According to ML-r2SCAN, Si(001) contacted by Pt5Ga3 has an interface energy of -0.25 J/m².

According to ML-r2SCAN, TiCu on GaAs(110) has an interface energy of -0.07 J/m².

According to ML-r2SCAN, Ge(110) contacted by Cr3Si has an interface energy of 1.94 J/m².

At the ML-r2SCAN level, MgIn on Si(111), with segregated Sc shows an interface energy of 0.18 J/m².

According to ML-r2SCAN, GaP(001) contacted by Ag3In has an interface energy of 0.81 J/m².

At the ML-r2SCAN level, Gd on AlN(0001) shows an interface energy of 0.02 J/m².

According to ML-r2SCAN, 4H-SiC(0001) contacted by Y3Ge5 has an interface energy of 1.56 J/m².

At the ML-r2SCAN level, Pd3B on Ge(111) shows an interface energy of -0.03 J/m².

According to ML-r2SCAN, AlGaN2(000-1) contacted by HfSi has an interface energy of 0.50 J/m².

At the ML-r2SCAN level, Pt2Sn3 on InP(110) shows an interface energy of 0.71 J/m².

According to ML-r2SCAN, Mo3Ga on InP(110) has an interface energy of 1.24 J/m².

At the ML-r2SCAN level, Si(111) contacted by WNi4, with segregated Ge shows an interface energy of -0.45 J/m².

At the ML-r2SCAN level, CdTe(110) contacted by ScGa3 shows an interface energy of 0.35 J/m².

At the ML-r2SCAN level, CdZnTe2(110) contacted by Yb shows an interface energy of -3.13 J/m².

According to ML-r2SCAN, InAlP2(001) contacted by Pt5Ga3 has an interface energy of 0.44 J/m².

At the ML-r2SCAN level, 4H-SiC(0001) contacted by NiP3 shows an interface energy of 1.59 J/m².

At the ML-r2SCAN level, GaN(0001) contacted by ZrGe shows an interface energy of 0.85 J/m².

According to ML-r2SCAN, TiIr on diamond(001) has an interface energy of 3.32 J/m².

According to ML-r2SCAN, ZnO(0001) contacted by ErSi has an interface energy of -5.08 J/m².

At the ML-r2SCAN level, BP(001) contacted by SrVO3 shows an interface energy of -0.57 J/m².

According to ML-r2SCAN, Sc3In on Ga2AsSb(110) has an interface energy of -1.30 J/m².

According to ML-r2SCAN, Ga2AsP(110) contacted by ScSi has an interface energy of -0.21 J/m².

At the ML-r2SCAN level, ErSi on β-Ga2O3(001) shows an interface energy of -3.49 J/m².

At the ML-r2SCAN level, GaP(001) contacted by RuB2 shows an interface energy of 1.47 J/m².